Machine-learning estimates for materials that may not exist.

NiCe7Br12 [P1] by ML-r²SCAN+rVV10 → mdh* 9.9 mₑ
AlZn2Ge2F15 [P1] by ML-r²SCAN shifted to the HSE06 gap → direct absorption onset at α = 1 μm⁻¹ 7.98 eV